Formula, Space group, Method, Result
LuLiCs₂Sb₂, Ibam, ML-HSE06, predicted minimum direct band gap with spin-orbit coupling 1.80 eV
ordered Ag₃Sn₀.₅Ge₀.₅Ir₄, Pmmm, ML-r2SCAN, visible light transmission (VLT) through a 10 nm film 25.3 %
Lu2CoFeO6, P4/mmm, ML-r2SCAN+U, "m*h,∥c 2.09 m_e"
Ag₅ThRb₃Se₄S₂, C2/m, ML-r2SCAN, magnetic moment 0.000 μB/atom